Predictions of a model fitted to DFT for real and hypothetical materials (not calculations):

Calculations on Ba and Mg on each other's sites in MgBaS2 (space group R3m) (charge: 0) with ML-r2SCAN meta-GGA yield an energy to exchange two nearby atoms of 1.98 eV. With ML-r2SCAN meta-GGA, we obtain for a film of zinc on a-SiO2 (remark: a learned potential made the glass; this method failed a lab check) an effective work function of 4.08 eV.